Estimated by a model fitted to DFT

compound, space group, case, theory, result
wurtzite ZnO, -, mobile interstitial B in the +1 charge state, ML-HSE06, hopping barrier for long-range diffusion 1.19 eV
silicon, -, interstitial Cu in charge state +2, surrogate HSE06, migration enthalpy 0.31 eV
SiC, F-43m, "vacancy-mediated Co diffusion, 3C, on C's site, paired with a vacancy of C, charge 0", ML-estimated r2SCAN, migration barrier 4.65 eV
Ge, Fd-3m, "Ge-site Cl with an adjacent Ge vacancy [+1], diamond-cubic", ML-r2SCAN, migration barrier 1.57 eV
TiC, Fm-3m, "Ag migration by the vacancy mechanism, rock-salt, on Ti's site, paired with a vacancy of Ti", ML-r2SCAN, migration energy 4.96 eV
BN, P63/mmc, "interstitial Co, q = +1, hexagonal", estimated HSE06, rate-limiting migration barrier 0.23 eV
MgO, Fm-3m, "Pt in interstitial configuration carrying total charge 0, rock-salt", estimated r2SCAN, kinetic barrier to long-range diffusion 0.75 eV
TiN, Fm-3m, "Ru on N moving with a neighbouring V_N, rock-salt", ML-estimated r2SCAN, diffusion barrier 3.78 eV
YF3, -, "interstitial S, q = +2, orthorhombic", ML-r2SCAN, long-range migration barrier 1.25 eV
LiTaO3, R3c, "Sn migration by the interstitial mechanism, rhombohedral, charge +4", ML-predicted r2SCAN, hopping barrier for long-range diffusion 2.51 eV
diamond, -, As in interstitial configuration in the 0 charge state, ML-r2SCAN, migration barrier 4.16 eV
TaN, P-6m2, "O migration by the vacancy mechanism, WC-type, on Ta's site, paired with a vacancy of Ta", ML-predicted r2SCAN, migration barrier 3.86 eV
"hafnon, HfSiO4", -, "interstitial W atom, q = +1", ML-estimated r2SCAN, migration barrier 1.33 eV
garnet Y3Al5O12, -, Pd interstitial carrying total charge +2, ML-estimated r2SCAN, long-range migration barrier 0.9 eV
zinc-blende CdTe, -, S_Te + V_Te complex with charge +2, estimated HSE06, rate-limiting migration barrier 1.14 eV
AlN, -, "Mo on interstitial sites in charge state +3, wurtzite", ML-estimated HSE06, migration energy 2.21 eV
GaAs, F-43m, "interstitially diffusing Sc with charge +1, zinc-blende", estimated r2SCAN, activation energy for migration 1.39 eV
ZnTe, F-43m, "Sc interstitial [+3], zinc-blende", ML-r2SCAN, diffusion barrier 1.15 eV
SiGe, F-43m, "migration of interstitial Pd, ordered zinc-blende, charge +1", estimated r2SCAN, diffusion barrier 0.32 eV
InGaAs2, P-4m2, "interstitial aluminum diffusion, ordered zinc-blende, charge +1", surrogate r2SCAN, activation energy for migration 0.95 eV
ZrO2, P42/nmc, "I migration by the vacancy mechanism, tetragonal, on O's site, paired with a vacancy of O, charge +3", estimated HSE06, hopping barrier for long-range diffusion 2.1 eV
WS2, P63/mmc, "arsenic migration by the interstitial mechanism, bulk 2H, charge 0", surrogate r2SCAN, migration barrier 0.95 eV
rutile TiO2, -, As interstitial in charge state +3, ML-estimated HSE06, migration energy 1.21 eV
zinc-blende GaSb, -, vacancy-assisted Ti on Ga sites (with V_Ga) with charge -1, ML-estimated r2SCAN, migration barrier 1.69 eV